ML-HSE06+SOC predicts that the junction between AlAs and Al0.25Ga0.75As0.8125P0.1875, pseudomorphic on InP(001) (remark: this method failed a lab check) has a ΔEv (AlAs relative to Al0.25Ga0.75As0.8125P0.1875) of -0.41 eV.
ML-r²SCAN with HSE06's shift gives non-crystalline (SiO2)0.644(HfO2)0.244(Ta2O5)0.111 (remark: a learned potential made the glass; this method failed a lab check) an estimated Tauc gap of 5.33 eV.
ML-r²SCAN predicts that Nd3ScAsP3 [Pc, monoclinic] has a formation enthalpy of -1.69 eV per atom.
ML-r²SCAN gives the ScNiAs(100) surface [Pnma, orthorhombic] a specific surface energy of 1.70 J/m2.
an ML model of a learned potential gives amorphous Ta51Si26Mg12Ti11 oxide a density of 5.12 g/cm³.
ML-r²SCAN+U gives the K7Ag7O12(O2)2(001) surface [P-1, triclinic] an ionization energy of 4.23 eV.
ML-r²SCAN gives largely disordered PtRu on amorphous ZrO2 (remark: a learned potential made the glass) a rigid work of separation of 1.79 J/m2.
ML-r²SCAN predicts that SbVO4F2 [P1] has an estimated energy gap of 2.50 eV.
ML-r²SCAN+rVV10 gives Sb(0001) deposited on Al-terminated 211 MAX-type Ta2AlC(0001) (remark: this method failed a lab check) an interfacial work of separation of 1.04 J/m2.
ML-HSE06 predicts that Sc2Pt2ZnSb [F-43m, cubic] has a formation enthalpy of -1.08 eV per atom.
ML-r²SCAN+rVV10 gives bilayer HfS2 (remark: this method failed a lab check) a work of adhesion of 0.273 J/m2.
ML-r²SCAN+rVV10 predicts that non-crystalline (Ga2O3)0.218(In2O3)0.19(ZnO)0.324(SnO2)0.268 (remark: a learned potential made the glass) has a ΔEf of -1.80 eV per atom.
ML-r²SCAN gives a neutral Li monovacancy in Li6PS5At [Cc, monoclinic] (under lithium-rich conditions) an E_form of 3.40 eV.
ML-HSE06 gives O-site F in AgAlO2 [P63/mmc, hexagonal] (remark: further charges may be stable) an acceptor ionization energy (0/−) of 3.12 eV.
ML-r²SCAN+rVV10 gives rhombohedral NaErS2(10-14) with a cubic ScF3(100) overlayer (remark: this method failed a lab check) an interfacial work of separation of 0.88 J/m2.
ML-HSE06 predicts that Nb on Ti's site in TiGe2O6 [C2/c] (remark: further charges may be stable) has an acceptor ionization energy (0/−) of 4.72 eV.
ML-r²SCAN predicts that a-Fe79Ta21 (remark: a learned potential made the glass; the modulus is about 15% above a fully relaxed glass's) has an elastic modulus of 151 GPa.
ML-r²SCAN with HSE06 band edges predicts that WIr3 on Ga2AsP(001) (remark: this method failed a lab check) has a Schottky barrier to the conduction band of 0.99 eV.
ML-r²SCAN gives the NiAu2Zn4(001) surface [I4/mmm, tetragonal] a specific surface energy of 0.92 J/m2.
ML-r²SCAN, with HSE06's ε∞ gives CuBiH2Se2O8 [P-1] a static dielectric constant of 11.9.
ML-PBEsol predicts that La3AuSi3 [Imm2, orthorhombic] has an estimated energy gap of 0.00 eV.
ML-r²SCAN gives Mg3MnAu6 [P21/m, monoclinic] an electron-phonon resistivity at 300 K of 12.8 μΩ-cm.
ML-r²SCAN predicts that ZnMnSe2 [R3m] (at 300 K) has a lattice thermal conductivity κ_pure of isotopically pure material of 11.5 W/mK.
ML-HSE06 gives Hf3Tl6PdO11 [P-1, triclinic] an estimated energy gap of 2.03 eV.
ML-HSE06 gives CsPbIO6 [P6322, hexagonal] a high-frequency relative permittivity of 3.10.
ML-r²SCAN gives Ta4Mn4Nb2Fe8O27 [Cc] (at 300 K) a lattice thermal conductivity κ_pure of isotopically pure material of 2.95 W/mK.
ML-r²SCAN+rVV10 with HSE06 band edges gives a film of cubic ScS(100) on tetragonal BaTiO3(110) (remark: this method failed a lab check) a Schottky barrier to the conduction band of 0.01 eV.
ML-r²SCAN+rVV10 with HSE06 band edges predicts that Pnma BiF3(101) on Pnnm CaBr2(100), fit 3 has a ΔEv (BiF3 relative to CaBr2) of -2.16 eV.
ML-r²SCAN+rVV10 predicts that a neutral Se monovacancy in Ba2TiSe5 [P21/c, monoclinic] (under selenium-rich conditions) has an E_form of 0.70 eV.
ML-r²SCAN with HSE06's shift predicts that non-crystalline In13Ge12Te9Se66 (remark: a learned potential made the glass; this method failed a lab check) has an estimated Tauc gap of 1.34 eV.
ML-r²SCAN gives Th13N14 [R-3m, rhombohedral] a G of 83 GPa.
ML-r²SCAN predicts that a neutral Ti monovacancy in Na2Ti8HgC4O5 [R3m, rhombohedral] (under titanium-rich conditions) has an E_form of 3.19 eV.